However they are worded, all statements below give machine-learned estimates of the named method's results, not calculations or measurements. Some random noise has been added.

Within surrogate r2SCAN+rVV10, the work of separation (relaxed, with the impurity staying on whichever surface gives the lower energy) for an overlayer of TiN(001) on C-ended W2C(110) (ζ-Fe2N structure) with H impurities at 1.4e15 cm⁻² at the buried interface (remark: this method has passed no lab check, and failed one on pairs that react) comes to 0.9 J/m².
The table lists the surrogate r2SCAN interface segregation energy (referenced to the dopant inside the semiconductor, negative if the best interface site attracts it) for one vanadium atom in an interstitial position at the SiGe(110) face beneath a layer of La (remark: an idealized interface) as about -2.11 eV.
For Er5Si3 on Si(001) with Sb on the Si sublattice at the interface (remark: an idealized interface), we find the surrogate r2SCAN segregation energy (dopant energy at the best interface site minus that inside the semiconductor) to be -0.9 eV.
If you need the pair stabilization energy (energy saved by combining two neutral defects into a neutral complex) for the nearest-neighbour configuration of interstitial vanadium and the F interstitial in InGaAs2, surrogate HSE06 gives about 1.2 eV.
Next is an interface holding a sheet density of 5.8e14 Mg atoms per cm² between Bi(0001) and MgB-ended MgB2(10-14) (aluminium diboride structure) (remark: this method has passed no lab check, and failed one on pairs that react), where surrogate r2SCAN+rVV10 puts the interfacial work of separation at about 1.20 J/m2.
Within surrogate HSE06, the defect-defect binding energy for substitutional Se adjacent to interstitial Pt in germanium (remark: all defects neutral) comes to 1.20 eV.
The table lists the surrogate r2SCAN+rVV10 relaxed separation work (lower of the values for leaving the impurity on the film or on the substrate) for Zr-ended 211 MAX-type Zr2SnC(0001) coated with V(110), with Mg impurities at 9.2e14 cm⁻² at the boundary (remark: this method has passed no lab check, and failed one on pairs that react) as 2.57 J/m2.
According to surrogate HSE06, the pair binding energy (energy of the isolated neutral defects minus that of the neutral pair) for a defect pair in θ-Al2O3 with the Pd interstitial next to the Zn interstitial equals about 1.49 eV.
We consider the Sc vacancy adjacent to substitutional Te on the O site in Sc2O3 (Ia-3), for which the surrogate HSE06 complex binding energy (sum of the two neutral formation energies minus that of the neutral pair) is 5.9 eV.
Based on surrogate r2SCAN, the relaxed work of separation (cost per unit area of detaching the film, with the impurity on the more favourable face) for the Mo(110)/ZrN(110) (rock salt structure) interface with 3.4e14 O atoms per square centimetre (remark: not checked against measurements) is estimated at 1.81 J/m².
If you need the defect binding energy (pair and separate parts all uncharged, positive means bound) for a complex of substitutional Br on the O site and Se at a site normally held by O at nearest-neighbour separation in HfSiO4, surrogate HSE06 gives -0.1 eV.
